{"compound": "HfTa2Mg6", "space_group": "C2/m", "method": "ML-DFT (r2SCAN)", "interband contribution to ε_2 at 2 eV": 22.6}
{"compound": "Ti6Pd5Pt", "space_group": "Immm, no. 71", "method": "ML-DFT (r2SCAN)", "interband contribution to ε_2 at 2 eV": 15.9}
{"compound": "Sr2GaSi3", "space_group": "Fmmm", "method": "ML-DFT (r2SCAN)", "interband contribution to ε_2 at 2 eV": 4.82}
{"compound": "Sc2MgTiAs4", "space_group": "P2/m, no. 10", "method": "ML-DFT (r2SCAN)", "interband contribution to ε_2 at 2 eV": 12.9}
{"compound": "LiGaGe", "space_group": "F-43m", "method": "ML-DFT (r2SCAN)", "interband contribution to ε_2 at 2 eV": 17.0}
{"compound": "Pd5GeSi", "space_group": "P4/mmm, no. 123", "method": "ML-DFT (r2SCAN)", "interband contribution to ε_2 at 2 eV": 26.7}
{"compound": "HgScHf2N2", "space_group": "P63/mmc, no. 194", "method": "ML-DFT (r2SCAN)", "interband contribution to ε_2 at 2 eV": 17.8}
{"compound": "Zr2Ta3Zn5Ag10", "space_group": "R-3m, no. 166", "method": "ML-DFT (r2SCAN)", "interband contribution to ε_2 at 2 eV": 15.5}
{"compound": "YVSi3", "space_group": "P63/mmc", "method": "ML-DFT (r2SCAN)", "interband contribution to ε_2 at 2 eV": 24.4}
{"compound": "Pd2Ge", "space_group": "Cmc21, no. 36", "method": "ML-DFT (r2SCAN)", "interband contribution to ε_2 at 2 eV": 21.0}
{"compound": "ReIr3Al5", "space_group": "Cmmm", "method": "ML-DFT (r2SCAN)", "interband contribution to ε_2 at 2 eV": 13.7}
{"compound": "YHf3TaAl3", "space_group": "Cmmm", "method": "ML-DFT (r2SCAN)", "interband contribution to ε_2 at 2 eV": 21.9}
{"compound": "Zr2RuAl3", "space_group": "R-3m, no. 166", "method": "ML-DFT (r2SCAN)", "interband contribution to ε_2 at 2 eV": 18.4}
{"compound": "LaAu2Al2", "space_group": "P4/nmm, no. 129", "method": "ML-DFT (r2SCAN)", "interband contribution to ε_2 at 2 eV": 14.5}
{"compound": "Pt3MgCu8", "space_group": "R3m", "method": "ML-DFT (r2SCAN)", "interband contribution to ε_2 at 2 eV": 18.7}
{"compound": "Sc6Sb3P2Se", "space_group": "C2/m", "method": "ML-DFT (r2SCAN)", "interband contribution to ε_2 at 2 eV": 12.0}
{"compound": "YPd8Sb2", "space_group": "C2/m, no. 12", "method": "ML-DFT (r2SCAN)", "interband contribution to ε_2 at 2 eV": 17.9}
{"compound": "Ti5ZrC6", "space_group": "C2/m, no. 12", "method": "ML-DFT (r2SCAN)", "interband contribution to ε_2 at 2 eV": 16.6}
{"compound": "CaGdSc2S4", "space_group": "P2/m, no. 10", "method": "ML-DFT (r2SCAN)", "interband contribution to ε_2 at 2 eV": 2.49}
{"compound": "Zn9Ag6Pd4Au3", "space_group": "P2/m", "method": "ML-DFT (r2SCAN)", "interband contribution to ε_2 at 2 eV": 7.5}
{"compound": "LaMg3", "space_group": "Cmcm", "method": "ML-DFT (r2SCAN)", "interband contribution to ε_2 at 2 eV": 18.8}
{"compound": "Sc2Ta3Zn3Si4", "space_group": "Amm2, no. 38", "method": "ML-DFT (r2SCAN)", "interband contribution to ε_2 at 2 eV": 20.4}
{"compound": "W2La2Si3", "space_group": "Cmcm, no. 63", "method": "ML-DFT (r2SCAN)", "interband contribution to ε_2 at 2 eV": 19.9}
{"compound": "ZnSiAg2Sn3Pd7", "space_group": "Pmmm, no. 47", "method": "ML-DFT (r2SCAN)", "interband contribution to ε_2 at 2 eV": 12.7}